# Approximate values from a learned model for materials that may not exist

Within ML-DFT (r2SCAN), MgZrRhTl (F-43m) is found to have an elastic constant (C12) of 113 GPa. Within ML-r²SCAN shifted to the HSE06 gap, TaNbO5 (Pmmn, orthorhombic) is found to have a direct absorption at 589 nm of 0.0 per μm. La2NaNi9 (R-3m, rhombohedral) was studied in ML-DFT (r2SCAN), where its predicted band gap with spin-orbit coupling equals 0.00 eV. Tl2USn2S6 (C2/m) was studied in ML-r²SCAN+rVV10, where its hole density of states mass equals 1.66 m_e. AuNbS3 (Pnma) was studied in ML-r²SCAN shifted to the HSE06 gap, where its onset of direct absorption at 1 per μm equals 0.95 eV. non-crystalline S43Se30Ge14Si13 was studied in ML-r²SCAN+rVV10 (remark: a learned potential made the glass), where its mean bond length equals 2.240 Å. Within ML-DFT (r2SCAN), Mg4Ni2InSi (P-6m2, hexagonal) is found to have a highest plasma frequency of 5.86 eV. Within ML-r²SCAN + spin-orbit coupling, Na2Ga2O(PO4)2 (P1, triclinic) is found to have a conduction spin splitting of 0.0 meV. Within ML-DFT (r2SCAN), YbRhSi (Pnma, orthorhombic) is found to have a states at Fermi level of 1.19 per eV per atom. K2Fe2O(GdO3)2 (P321, trigonal) was studied in ML-r²SCAN+U shifted to the HSE06 gap, where its refractive index at 589 nm (across c) equals 1.92. Within ML-r²SCAN+rVV10 and r²SCAN, Sn2YInS5 (Cmc21) is found to have a highest polar longitudinal frequency of 349 cm-1. Within ML-DFT (r2SCAN), BaNiIrAs2 (I-4m2, tetragonal) is found to have an interband ε2 (0.5 eV) of 39.3.